Estimates, from a fitted model

Columns: ML-estimated band gap [electron volts]; ML-estimated highest optical phonon frequency [cm⁻¹]; ML-estimated Debye temperature θ_D [kelvin]; ML-estimated formation enthalpy [eV/atom]
Cd2AgS3 is 1.89 330 202 -0.55
monoclinic Ba3Ta1.7Se9P0.3 (P21/c) is 1.60 340 167 -1.39
Sr2PbO2Cu2Se2 is 1.66 470 223 -1.57
BiSCl0.06I0.94 is 1.59 290 139 -0.41
monoclinic cesium hydrosulfide (P21/m) is 4.47 2300 146 -0.93
Cu0.98Ag0.02TlSe4 is 1.02 260 170 -0.17
Cs2Mo2Pb0.96Ba0.04O8 is 3.61 910 190 -2.05
SiPAsS2 is 1.77 600 229 -0.46
In0.9Ga0.1As0.8P0.2 is 0.69 320 257 -0.31
CdN6 is 4.37 2200 245 0.57
Sr3CeGeIO2 is 1.07 440 242 -2.29
Tl3ScTa2S11 is 1.57 470 183 -0.86
CsCeCdSe2.95Te0.05 is 2.36 220 157 -1.62
Ce3Co2O8 is 1.83 610 398 -2.91
K3B1.04Sb0.96Br9 is 2.73 540 122 -1.21
As0.6P0.4 is 0.21 390 258 -0.02